Estimated by a model fitted to DFT

At the ML-estimated HSE06 level, a Fe interstitial beside a La atom occupying a Hf site in monoclinic HfO2 (remark: shallow levels aren't counted) shows a 0/-1 thermodynamic level below the CBM of 1.83 eV.

According to ML-HSE06, the Cl_O-Nb_Al pair in theta-Al2O3 (remark: shallow levels aren't counted) has a transition level below conduction band (0/-1) of 0.26 eV.